A fitted model's guesses for real and hypothetical materials (not first-principles results).

When AuRhP in P213 is calculated with ML-r²SCAN, the absorptive part of the interband relative permittivity at 0.5 eV is 52.

We ran ML-r²SCAN on Nb3Rh7 in Cmmm and found that its absorptive part of the interband relative permittivity at 0.5 eV is 67.

When Zr4N2BiS in P-6m2 is calculated with ML-r²SCAN, the absorptive part of the interband relative permittivity at 0.5 eV is 52.

We ran ML-r²SCAN on La2Pd4InBi3 in P-4m2 and found that its absorptive part of the interband relative permittivity at 0.5 eV is 62.

When Cu2Ni7Ga2 in C2/m is calculated with ML-r²SCAN, the absorptive part of the interband relative permittivity at 0.5 eV is 99.

We ran ML-r²SCAN on Ag3Zn4S in I4/mcm and found that its absorptive part of the interband relative permittivity at 0.5 eV is 34.9.

When Ta5W4 in I4/mmm is calculated with ML-r²SCAN, the absorptive part of the interband relative permittivity at 0.5 eV is 73.

We ran ML-r²SCAN on Sr2Zn3Bi in Pmm2 and found that its absorptive part of the interband relative permittivity at 0.5 eV is 27.3.

We ran ML-r²SCAN on Mg2V2Bi4Sb in P3m1 and found that its absorptive part of the interband relative permittivity at 0.5 eV is 24.4.

We ran ML-r²SCAN on TiNbAl6Ga in Pm and found that its absorptive part of the interband relative permittivity at 0.5 eV is 45.0.

We ran ML-r2SCAN+rVV10 on Hg3UH6 in P-31m and found that its absorptive part of the interband relative permittivity at 0.5 eV is 11.9.

When Tl2Ga3 in I4/mmm is calculated with ML-r²SCAN, the absorptive part of the interband relative permittivity at 0.5 eV is 108.

When La4YBi5 in P4/mmm is calculated with ML-r²SCAN, the absorptive part of the interband relative permittivity at 0.5 eV is 8.3.

When Tb5Dy5Mn4Fe2Ge4 in P3m1 is calculated with ML-r²SCAN, the absorptive part of the interband relative permittivity at 0.5 eV is 41.9.

We ran ML-r²SCAN on HfNbFe in I4mm and found that its absorptive part of the interband relative permittivity at 0.5 eV is 58.

When BaAu2ZnLu in P-31m is calculated with ML-r²SCAN, the absorptive part of the interband relative permittivity at 0.5 eV is 56.

When Zr2CuAl5 in Pbam is calculated with ML-r²SCAN, the absorptive part of the interband relative permittivity at 0.5 eV is 27.9.

When Y9Zr3Al32Pt12 in Fmmm is calculated with ML-r²SCAN, the absorptive part of the interband relative permittivity at 0.5 eV is 49.

When TiRuC in P-62m is calculated with ML-r²SCAN, the absorptive part of the interband relative permittivity at 0.5 eV is 24.2.

We ran ML-r2SCAN+rVV10 on FrAg4Cl7 in Imm2 and found that its absorptive part of the interband relative permittivity at 0.5 eV is 9.9.

When Sn2GaCl in P2_1/m is calculated with ML-r2SCAN+rVV10, the absorptive part of the interband relative permittivity at 0.5 eV is 7.7.

When LaRh2Ag4 in I4/mmm is calculated with ML-r²SCAN, the absorptive part of the interband relative permittivity at 0.5 eV is 60.

We ran ML-r²SCAN on AuSc6S4 in Cmcm and found that its absorptive part of the interband relative permittivity at 0.5 eV is 64.

We ran ML-r²SCAN on CuSb2Te in P-3m1 and found that its absorptive part of the interband relative permittivity at 0.5 eV is 63.

When ordered La2ScCu4Sn1.5Ge1.5 in P3m1 is calculated with ML-r²SCAN, the absorptive part of the interband relative permittivity at 0.5 eV is 24.0.

We ran ML-r2SCAN+rVV10 on Mg2AuS in Pmmn and found that its absorptive part of the interband relative permittivity at 0.5 eV is 9.1.

When Ta5MoRh4 in P4/mmm is calculated with ML-r²SCAN, the absorptive part of the interband relative permittivity at 0.5 eV is 82.

When LaGaAu2 in P-6 is calculated with ML-r²SCAN, the absorptive part of the interband relative permittivity at 0.5 eV is 77.

We ran ML-r²SCAN on Mg2Cu3Al in P6_3/mmc and found that its absorptive part of the interband relative permittivity at 0.5 eV is 74.

We ran ML-r²SCAN on LaAuIn6 in P4/mmm and found that its absorptive part of the interband relative permittivity at 0.5 eV is 77.

We ran ML-r²SCAN on V4Sn3RhAu8 in Fm-3m and found that its absorptive part of the interband relative permittivity at 0.5 eV is 72.

When Ta3Ti3Ga2Sn8 in P3m1 is calculated with ML-r²SCAN, the absorptive part of the interband relative permittivity at 0.5 eV is 51.